Estimated by a model fitted to DFT

At the estimated HSE06 level, a single O vacancy and one Ba atom in place of a host Si atom side by side in zircon-type HfSiO4 (remark: shallow levels aren't counted) shows a transition level above valence band (+2/0) of 1.65 eV.